Estimated by a model fitted to DFT

At the ML-predicted r2SCAN+rVV10 level, bismuth oxyselenide (101) with a lithium nitride (112̄0) overlayer shows a work of separation of 1.8 J/m².

At the ML-predicted r2SCAN+rVV10 level, Nb₃Te(100) with a copper(111) overlayer shows a work of separation of 3 J/m².

At the ML-predicted r2SCAN+rVV10 level, YAg(110) with a tantalum(110) overlayer shows a work of separation of 3 J/m².

According to ML-predicted r2SCAN+rVV10, TiIr₃(100) with a mercury polonide (110) overlayer has a work of separation of 3 J/m².

According to ML-predicted r2SCAN+rVV10, RbHoSe₂(101̄4) with a copper dialuminide (110) overlayer (remark: this method failed a lab check: work of separation) has a work of separation of 0.9 J/m².

According to ML-predicted r2SCAN+rVV10, barium carbonate (101) with a barium antimonate (101̄2) overlayer has a work of separation of 1 J/m².

According to ML-predicted r2SCAN+rVV10, lanthanum tristannide (110) with a cubic tantalum nitride (100) overlayer has a work of separation of 1.2 J/m².

At the ML-predicted r2SCAN+rVV10 level, neodymium monosulfide (100) with a tantalum carbide (100) overlayer shows a work of separation of 1.3 J/m².

According to ML-predicted r2SCAN+rVV10, silver indium sulfide (110) with an iridium(111) overlayer (remark: this method failed a lab check: work of separation) has a work of separation of 1.9 J/m².

According to ML-predicted r2SCAN+rVV10, a nickel(001)/gallium phosphate (011̄2) stack (remark: this method failed a lab check: a work of adhesion's change between two substrates) has a work of separation of 1.7 J/m².

At the ML-predicted r2SCAN+rVV10 level, silver indium telluride (110) with an arsenic telluride (001) overlayer shows a work of separation of 0.3 J/m².

According to ML-predicted r2SCAN+rVV10, Cu₁₅Si₄(100) with a ZrRu(110) overlayer has a work of separation of 3.8 J/m².